Estimates, from a fitted model

For each compound: ML-estimated elastic constant C33 [gigapascals]; ML-estimated Vickers hardness H_V [GPa]; ML-estimated mean atomic volume [Å³]; ML-estimated heat of formation [eV/atom]
CIrO<sub>4</sub> | 240 10.2 10.69 -1.07
Nb<sub>3</sub>OsW<sub>3</sub> | 432 7.7 16.40 -0.15
RbCuBr<sub>3</sub> | 35.4 0.76 29.4 -1.14
erbium niobate | 301 5.5 12.15 -3.46
Er<sub>0.4</sub>Tb<sub>0.6</sub> (P6<sub>3</sub>/mmc) | 76 0.59 31.3 -0.08
YNi<sub>2</sub>Si<sub>2</sub>C | 250 7.9 13.50 -0.63
Sr2GaBrN2 | 102 4.06 20.7 -1.26
Co<sub>2</sub>BiCl<sub>9</sub> | 25.9 1.19 26.1 -0.90
Ba<sub>7</sub>Zn<sub>2</sub>P<sub>6</sub>O<sub>24</sub> | 133 4.53 14.97 -3.07
Cs<sub>7</sub>NiPb<sub>3</sub>Cl<sub>21</sub> | 21.6 0.88 31.4 -1.56
BaI<sub>0.1</sub>Br<sub>0.9</sub>F | 48.2 1.07 25.6 -3.44
F<sub>2</sub> (P6<sub>3</sub>/mmc) | 10.6 0.53 15.11 -0.22
NiTe6S13 | 45.5 1.45 25.1 -0.06
SeF<sub>2</sub> | 41.8 1.47 17.28 -1.39
Al<sub>4</sub>TbCoGe<sub>2</sub> | 175 5.1 18.02 -0.53
TbNd<sub>2</sub>Ga<sub>2</sub> (I4/mmm) | 90 2.54 26.6 -0.61